The numbers that follow are not calculations or measurements: all are machine-learned estimates of what the specified method would give. Some random noise has been added.

For the copper(001)/B-terminated aluminium diboride-structured tantalum diboride (0001) stack with 5.3 atoms of nitrogen per square nanometre between the layers (remark: this method has passed no lab check, and failed one on pairs that react), the relaxed interfacial work of separation expected from surrogate r2SCAN+rVV10 is about 2.6 J m⁻².
This section concerns a layer of cadmium(0001) on a substrate of B-terminated aluminium diboride-structured scandium diboride (11-21) with 6.0 atoms of sulfur per square nanometre sandwiched between them (remark: this method has passed no lab check, and failed one on pairs that react), whose interfacial work of separation (both surfaces relaxed, impurity retained by the one that binds it more strongly) in surrogate r2SCAN+rVV10 is 0.7 J m⁻².
Turning to interstitial vanadium where Hf3Si2 meets silicon(100) (remark: an idealized interface), the surrogate r2SCAN minimum segregation energy (interface minus semiconductor interior, at the most favourable site) amounts to -2.8 eV.
Applied to the beryllium-vacancy pair (Be_B–V_B) in cubic boron monoarsenide, surrogate HSE06 gives the binding energy (positive = bound) for neutral defects as 1.15 eV.
The surrogate r2SCAN result for the segregation energy per atom (most stable interface position minus a position inside the semiconductor) of one gallium atom in place of a host Si atom at the SiGe(110) face beneath a layer of vanadium digermanide (remark: an idealized interface) is -0.55 eV.
Turning to a Ba-for-W substitution next to a Nb-for-W substitution in 2H-WS2, the surrogate HSE06 pair binding energy (neutral pair from neutral constituents, energy cost of separating the pair) amounts to about 0.3 eV.
The surrogate HSE06 prediction for the binding energy (positive if they attract) (between neutral defects) of N on O's site next to interstitial Ag in wurtzite ZnO (P63mc) is 1.99 eV.
The surrogate r2SCAN data give the dopant segregation energy (positive if the dopant prefers the semiconductor interior to every interface site) for an interface between FeCo2Si and silicon(110) containing a single boron atom replacing Si (remark: an idealized interface) as -0.82 eV.
In the surrogate HSE06 description of a nearest-neighbor Fe_B–Au_i pair in c-boron nitride, the association energy (positive = bound) for neutral defects is 3.2 eV.
For the binding energy (positive if they attract) (between neutral defects) of the (Cu_i–C_O) defect complex in rutile GeO2, surrogate HSE06 yields 2.70 eV.
We consider rock salt-structured zirconium carbide (110) covered first with oxygen at an areal density of 9.6 nm^-2 and then with molybdenum(110) (remark: this method has passed no lab check, and failed one on pairs that react), for which the surrogate r2SCAN+rVV10 film-substrate work of separation (including relaxation, with the impurity remaining on the surface where it is more stable) is 3.2 J m⁻².
The relaxed film-substrate work of separation for palladium(001) in contact with lithiophosphate-structured lithium phosphate (010) across an interface containing an amount of hydrogen equivalent to 0.75 ML (remark: this method failed a lab check: a work of adhesion's change between two substrates), according to surrogate r2SCAN+rVV10, is 0.6 J m⁻².
With exchange and correlation described by surrogate r2SCAN, the solute segregation energy (energy with the dopant at its preferred interface site less that with it in the semiconductor) for sulfur on a host lattice site at the interface between dicalcium nitride (relaxed from COD 2200084) and silicon(111) (remark: an idealized interface) is -2.44 eV.
For monolayer tungsten diselenide containing the niobium adatom and an added lithium atom on top of the layer as nearest neighbours, surrogate HSE06 gives the pair binding energy (energy of the isolated neutral defects minus that of the neutral pair) as about 1.87 eV.
